Q: What does ML-r²SCAN+rVV10 with HSE06 band edges give for P21 HfZrO4(001) [ferroelectric hafnia (100)] on P63/mmc InSe(0001)?
A: The valence band discontinuity ΔEv (positive if higher in the film) is -2.83 eV.

Task: estimate the ML-r²SCAN+rVV10 with HSE06 band edges result for Pnma TaVO5(100) on P63/mmc MoS2(0001).
Answer: valence band discontinuity ΔEv (positive if higher in the film) -3.19 eV

Q: What does ML-r²SCAN+rVV10 with HSE06 band edges give for HgF₂ (110) on a CuInSe₂ (110) substrate?
A: The valence band discontinuity ΔEv (positive if higher in the film) is -2.06 eV.

Task: estimate the ML-r²SCAN+rVV10 with HSE06 band edges result for RbCaF₃ (110) on a Cs₂P₃ (111) substrate, coincidence cell 2.
Answer: valence band discontinuity ΔEv (positive if higher in the film) -6.16 eV

Task: estimate the ML-r²SCAN+rVV10 with HSE06 band edges result for InVO₄ (011) on a LuN (100) substrate.
Answer: valence band discontinuity ΔEv (positive if higher in the film) -3.51 eV

Task: estimate the ML-r²SCAN+rVV10 with HSE06 band edges result for SrCaSi (001) on a Si (111) substrate.
Answer: valence band discontinuity ΔEv (positive if higher in the film) 0.26 eV

Q: What does ML-r²SCAN+rVV10 with HSE06 band edges give for Ba₂PCl (0001) on a Cu₂O (110) substrate?
A: The valence band discontinuity ΔEv (positive if higher in the film) is 0.62 eV.

Q: What does ML-r²SCAN+rVV10 with HSE06 band edges give for TlInS₂ (0001) on a hexagonal CuI (101̄0) substrate?
A: The valence band discontinuity ΔEv (positive if higher in the film) is 0.40 eV.